Predictions of a model fitted to DFT (not simulated directly).

1T-TaSe2 contact to monolayer MoSe2 by ML-r2SCAN+rVV10 with HSE06 band edges (remark: this method failed a lab check) => Schottky barrier height for electrons 1.13 eV
Mo (111) contact to monolayer MoSi2N4 by ML-r2SCAN+rVV10 with HSE06 band edges (remark: this method failed a lab check) => Schottky barrier height for electrons -0.05 eV
Mo (111) contact to monolayer InSe by ML-r2SCAN+rVV10 with HSE06 band edges (remark: this method failed a lab check) => Schottky barrier height for electrons 1.00 eV
Pb (100) contact to monolayer TiS3 by ML-r2SCAN+rVV10 with HSE06 band edges (remark: this method failed a lab check) => Schottky barrier height for electrons 0.20 eV
HfTe2 contact to monolayer h-BN by ML-r2SCAN+rVV10 with HSE06 band edges (remark: this method failed a lab check) => Schottky barrier height for electrons 3.75 eV
monolayer BiOI on CoSi2(111) by ML-r2SCAN+rVV10 with HSE06 band edges (remark: this method failed a lab check) => Schottky barrier height for electrons 0.06 eV
Ru (0001) contact to monolayer MoS2 by ML-r2SCAN+rVV10 with HSE06 band edges (remark: this method failed a lab check) => Schottky barrier height for electrons 0.74 eV
monolayer Bi2Te3 on HfN(100) by ML-r2SCAN+rVV10 with HSE06 band edges (remark: this method failed a lab check) => Schottky barrier height for electrons -0.89 eV
Ta (111) contact to monolayer WS2 by ML-r2SCAN+rVV10 with HSE06 band edges (remark: this method failed a lab check) => Schottky barrier height for electrons 0.62 eV
Ir (111) contact to monolayer arsenene by ML-r2SCAN+rVV10 with HSE06 band edges (remark: this method failed a lab check) => Schottky barrier height for electrons 0.90 eV
Ti2CCl2 contact to monolayer TiS3 by ML-r2SCAN+rVV10 with HSE06 band edges (remark: this method failed a lab check) => Schottky barrier height for electrons 0.33 eV
PtTe2 contact to monolayer SnS by ML-r2SCAN+rVV10 with HSE06 band edges (remark: this method failed a lab check) => Schottky barrier height for electrons 1.15 eV
Cu (110) contact to monolayer ZrSe2 by ML-r2SCAN+rVV10 with HSE06 band edges (remark: this method failed a lab check) => Schottky barrier height for electrons 0.24 eV
CoSi2 (111) contact to monolayer SnS by ML-r2SCAN+rVV10 with HSE06 band edges (remark: this method failed a lab check) => Schottky barrier height for electrons 1.32 eV
In (101) contact to monolayer WSe2 by ML-r2SCAN+rVV10 with HSE06 band edges (remark: this method failed a lab check) => Schottky barrier height for electrons 0.52 eV
Sb (01-12) contact to monolayer ZrSe3 by ML-r2SCAN+rVV10 with HSE06 band edges (remark: this method failed a lab check) => Schottky barrier height for electrons 0.42 eV